In place of calculations or measurements, all entries below give a machine-learned model's estimate of what the named method would yield. Some random noise has been added.

Estimated interfacial segregation energy for In at a site normally held by Si in the interfacial region of IrGe (MnP type)/SiGe(110) (remark: an idealized interface) (ML-predicted r2SCAN): about -0.8 eV.
Method: ML-predicted r2SCAN; property: interface segregation energy; structure: C substituting for Ge in the interfacial region of TiSi/Ge(111) (remark: an idealized interface); value: -1.5 eV.
For Bi on the Si sublattice at the junction of amorphous Ga0.9Al0.1O1.5 and Si(001) (remark: an idealized interface; a learned potential made the glass), ML-predicted r2SCAN gives the interface segregation energy as -0.8 eV.
Estimated segregation energy per dopant atom for an extra Nb atom between lattice sites where Cd meets SiGe(110) (remark: an idealized interface) (ML-predicted r2SCAN): -0.92 eV.
Entry for an interface between V5Si3 (relaxed from COD 1539602) and SiGe(001) containing the Bi_Si substitutional defect (remark: an idealized interface): ML-predicted r2SCAN segregation energy (energy change on moving the dopant from inside the semiconductor to its most stable interface site) = -0.91 eV.
The ML-predicted r2SCAN interfacial segregation energy (energy at the preferred interface site, taking the semiconductor interior as zero) for the Zn-on-Si substitution at the buried interface of LaB6 (relaxed from COD 2104747)-covered Si(111) (remark: an idealized interface) is -1.9 eV.
